Surrogate-model predictions (not first-principles results)

When amorphous Pb73Si17Sr10 oxide is calculated with ML-r2SCAN+rVV10 (remark: a learned potential made the glass), the average bond distance is 2.273 Å.
We ran ML-r2SCAN+rVV10 on amorphous Ge0.71Ga0.23La0.06Ox (remark: a learned potential made the glass) and found that its average bond distance is 1.868 Å.
We ran ML-r2SCAN+rVV10 on amorphous Si-B-Na-O-N (cation ratio Si:B:Na = 62:20:18, N/(N+O) = 0.65) (remark: a learned potential made the glass) and found that its average bond distance is 1.845 Å.
When amorphous Ag–Mg–Se (54 at.% Ag, 42 at.% Mg and 4 at.% Se) is calculated with ML-r2SCAN+rVV10 (remark: a learned potential made the glass), the average bond distance is 2.857 Å.
When amorphous Al0.49Hf0.26Zr0.14Si0.11Ox is calculated with ML-r2SCAN+rVV10 (remark: a learned potential made the glass), the average bond distance is 1.942 Å.
We ran ML-r2SCAN+rVV10 on amorphous Mg45Ta31Hf24 oxide (remark: a learned potential made the glass) and found that its average bond distance is 2.037 Å.
We ran ML-r2SCAN+rVV10 on amorphous Al90B10 oxynitride with 12% N (remark: a learned potential made the glass) and found that its average bond distance is 1.785 Å.
When amorphous Co–Y–Fe (73 at.% Co, 18 at.% Y and 9 at.% Fe) is calculated with ML-r2SCAN (remark: a learned potential made the glass), the average bond distance is 2.710 Å.
We ran ML-r2SCAN on amorphous Fe–Mg–B–Te (66 at.% Fe, 8 at.% Mg, 8 at.% B and 18 at.% Te) (remark: a learned potential made the glass) and found that its average bond distance is 2.630 Å.
We ran ML-r2SCAN+rVV10 on amorphous Al64N30H6 at 2.475 g/cm³ (remark: a learned potential made the glass) and found that its average bond distance is 2.019 Å.
When amorphous ZrLaOx (Zr:La = 82:18) is calculated with ML-r2SCAN+rVV10 (remark: a learned potential made the glass), the average bond distance is 2.207 Å.
When amorphous La77Zn16Hf7 oxide is calculated with ML-r2SCAN+rVV10 (remark: a learned potential made the glass), the average bond distance is 2.387 Å.
When amorphous Y78Zr15N7 oxide is calculated with ML-r2SCAN+rVV10 (remark: a learned potential made the glass), the average bond distance is 2.234 Å.
We ran ML-r2SCAN+rVV10 on amorphous Sn47Ta29B24 oxide (remark: a learned potential made the glass) and found that its average bond distance is 1.944 Å.
We ran ML-r2SCAN+rVV10 on amorphous Zr34Hf33Sc20Al13 oxide (remark: a learned potential made the glass) and found that its average bond distance is 2.087 Å.
We ran ML-r2SCAN+rVV10 on amorphous In–Ge–Sb–Se (18 at.% In, 67 at.% Ge, 12 at.% Sb and 3 at.% Se) (remark: a learned potential made the glass) and found that its average bond distance is 2.641 Å.